amorphous Hf0.45Y0.41Al0.14O1.386N0.226 by ML-r²SCAN+rVV10 (remark: a learned potential made the glass) -> modulus of elasticity in tension 132 GPa
NiPtTeO6 (space group P42nm, tetragonal) by ML-r²SCAN+U -> K_0 211 GPa
Ba2Nd2Cu2Ti2O11 (space group P4/mmm, tetragonal) by ML-r²SCAN (remark: 4f levels left out) -> predicted energy gap 0.4 eV
Sr2SnMoO6(211) slab (space group Imm2, orthorhombic), from the bulk band edges by ML-HSE06 -> ionization energy 4.6 eV
Hf3Zn2N (space group Fd-3m, cubic) by ML-r²SCAN -> K_0 151 GPa
amorphous B65N35 by ML-r²SCAN (remark: a learned potential made the glass) -> formation energy -0.7 eV atom⁻¹
Ba4IrLa2AlO12 (space group P-1, triclinic) by ML-r²SCAN+rVV10 -> shear modulus μ 43 GPa
tetragonal KBH4, V_H by ML-HSE06 (remark: further charges may be stable) -> (0/−) acceptor level above the valence band 6.2 eV